# Neural-network predictions

1. MnInVF6 (P-1): ML-r2SCAN+U predicted band gap 1.53 eV
2. Ta6In7 (R-3m): ML-DFT-r2SCAN plasma frequency 2.78 eV
3. La4Al4MoW3O24 (Pna2_1): ML-DD-r2SCANH with spin-orbit coupling predicted band gap 4.83 eV
4. In0.125Ga0.875As/In0.5Ga0.5P on GaP(001): ML-HSE06+SOC (remark: this method failed a lab check) hole barrier from the first layer into the second 0.57 eV
5. amorphous SiO2/HfO2 interface modified by an oxide layer of 75 at.% Ac and 25 at.% V on a cation basis: ML-DFT-r2SCAN (remark: a learned potential made the glass; this method failed a lab check; the HfO2 is largely crystalline) threshold shift -0.511 V
6. CdAlPS (Pca2_1): ML-DD-RSH-CAM with spin-orbit coupling predicted band gap 3.33 eV
7. KAsClF3 (P-1): ML-DFT-r2SCAN predicted band gap 5.03 eV
8. copper(II) telluride (C2/m), V_Te^{0} center, Te-rich: ML-DFT-r2SCAN formation energy 1.34 eV